Estimates from a network trained on simulations for known or invented materials (not first-principles results).

With ML-r2SCAN+rVV10 with HSE06 band edges, we obtain for Immm CsS(011) on P3221 SiO2(10-10) a band offset VBM(CsS) − VBM(SiO2) of 4.89 eV. Calculations on a film of tetragonal Ga2AsP (112) [zincblende (110)] on orthorhombic In4Se3 (010) with ML-r2SCAN+rVV10 with HSE06 band edges yield a band offset VBM(Ga2AsP) − VBM(In4Se3) of -0.19 eV. Calculations on a film of orthorhombic Si2N2O (100) on cubic SrS (100) with ML-r2SCAN+rVV10 with HSE06 band edges yield a band offset VBM(Si2N2O) − VBM(SrS) of -1.70 eV. Calculations on a film of trigonal ZrSe2 (0001) on orthorhombic LaAsTe (101) with ML-r2SCAN+rVV10 with HSE06 band edges yield a band offset VBM(ZrSe2) − VBM(LaAsTe) of -0.56 eV. With ML-r2SCAN+rVV10 with HSE06 band edges, we obtain for Pna21 BiInO3(010) on P4/nmm LaOBr(001) a band offset VBM(BiInO3) − VBM(LaOBr) of 0.78 eV. With ML-r2SCAN+rVV10 with HSE06 band edges, we obtain for a film of anti-K2NiF4-type Ca4Bi2O (001) on orthorhombic Sb2S3 (100) a band offset VBM(Ca4Bi2O) − VBM(Sb2S3) of 1.90 eV. With ML-r2SCAN+rVV10 with HSE06 band edges, we obtain for a film of InSe (0001) [P63/mmc] on PuBr3-type DyCl3 (001) (remark: 4f levels left out) a band offset VBM(InSe) − VBM(DyCl3) of 3.07 eV. Calculations on a film of orthorhombic InBr (010) on tetragonal CuInSe2 (110) with ML-r2SCAN+rVV10 with HSE06 band edges yield a band offset VBM(InBr) − VBM(CuInSe2) of 0.16 eV.